Estimates, from a fitted model

# ML-estimated band gap [eV]
Ir2.75Rh0.25O4 | 1.6
Li7N2Cl | 2.7
Na2GePbS4 | 2.4
BaGa2SiAg0.12S5.88 | 3.7
AgLa(PS3)2 | 2.8
Al2ZnS3.96Se0.04 | 3.6
In1.92Ga0.08O3 | 3.4
Ce5C1.95Zr0.05Br9 | 1.8
Tl2GeS3 | 2.1
Sb1.4As0.6Se3 | 1.2
NaPb2Cl3.15I1.85 | 3.2
Sr2ZnSi2S7 | 4.1
RbZnBiTe3 | 0.8
Sr3Nb2ZnO9 | 3.8
KPPdS4 | 1.9
NbS2F | 1.4
NaSb3EuSe6 | 1.0
AgAlSe4Zn2 | 2.4
YRhO3 (No. 62) | 1.8
LiSi3Ga2AgSe10 | 2.6
Ge0.93Sn0.07Sb2Te4 | 0.39
Ba2LuSbO6 | 4.3
CsO0.9F0.1 | 3.0
Na3MoBrO4 | 4.5